These notes report only estimates from a machine-learned model of what the named methods would give, not calculations or measurements. Some random noise has been added.

For a single W interstitial where Pd3Pb meets SiGe(001) (remark: an idealized interface), the estimated DFT-r2SCAN interfacial dopant segregation energy is -1.72 eV.
For Zn occupying one Si site in the interfacial region of Ga/SiGe(001) (remark: an idealized interface), the estimated DFT-r2SCAN interfacial segregation energy is -0.4 eV.
Method: estimated DFT-r2SCAN; property: best-site segregation energy; structure: Nb at an interstitial site at the junction of Mo3Ge and Si(111) (remark: an idealized interface); value: -3.1 eV.
Our estimated DFT-r2SCAN estimate of the bulk-to-interface segregation energy for an extra O atom between lattice sites at the junction of a-SnO2 and Si(001) (remark: an idealized interface; a learned potential made the glass) is about -1.0 eV.
